Provenance: each value below was estimated by a machine-learned model emulating the named method, and none was calculated or measured. Some random noise has been added.

ML-DFT-HSE06 predicts the Eb for neutral pair from neutral constituents (energy cost of separating the pair) for Zn-site Pd next to Zn-site Sr in zinc-blende ZnSe (F-43m) to be 1.2 eV.
Turning to C on Te's site next to interstitial Cu in ZnTe (F-43m), the ML-DFT-HSE06 complex binding energy (neutral defects, positive = bound) amounts to 2.3 eV.
The ML-DFT-HSE06 prediction for the binding energy E_b (energy cost of separating the pair) for neutral pair from neutral constituents of a pair made of the hydrogen interstitial and the sulfur interstitial in Cu2O (No. 224) is about 2.4 eV.
ML-DFT-HSE06 predicts the E_bind for neutral defects (positive if bound) for La on Mo's site next to interstitial Ag in 2H-MoS2 (P63/mmc) to be 1.7 eV.
The pair binding energy (energy of the isolated neutral defects minus that of the neutral pair) that ML-DFT-HSE06 assigns to tungsten diselenide monolayer with the Li adatom sitting right next to the Cu adatom is 1.0 eV.
ML-DFT-HSE06 predicts the binding energy (positive if they attract) (between neutral defects) for the Cd_Ge–W_i center in α-quartz GeO2 to be 7.29 eV.
Here the defect-pair binding energy for a pair of adjacent defects in tungsten disulfide monolayer comprising one Zr atom in place of a host W atom and a vacancy on the W sublattice (remark: all defects neutral) is given by ML-DFT-HSE06 as 0.5 eV.
Here the association energy (energy released on pairing) for neutral defects for the (Mo$_{\mathrm{Al}}$ + Zr$_{\mathrm{i}}$) complex in 2H-aluminum nitride is given by ML-DFT-HSE06 as about 1.1 eV.
Within the ML-DFT-HSE06 approximation, the binding energy of the complex for neutral defects (positive if bound) for Br on O's site next to P on Sn's site in alpha-SnO (P4/nmm) takes the value 0.5 eV.
[ML-DFT-HSE06] The binding energy E_b for neutral defects (energy cost of separating the pair) for the (As_O + F_i) complex in α-SnO is 0.0 eV.
The entry for the lithium-fluorine pair (Li_i–F_O) in C-type scandia records the ML-DFT-HSE06 association energy for neutral defects (positive means attraction) as 0.1 eV.
This section concerns the Hᵢ–V_O pair in quartz-type germanium dioxide, whose binding energy E_b for neutral pair from neutral constituents (positive means attraction) in ML-DFT-HSE06 is 2.5 eV.
Result for the N–Si complex (NO–SiO) in rutile TiO2 (P42/mnm, tetragonal), ML-DFT-HSE06 level, pairing energy (neutral defects, energy cost of separating the pair): 0.4 eV.
